Surrogate-model predictions

Crystal; Functional; W_sep [J/m2]
P21/c HfO2(10-1) on Pmc21 AlInN2(110) [wurtzite (10-10)]; estimated r2SCAN+rVV10; 2.27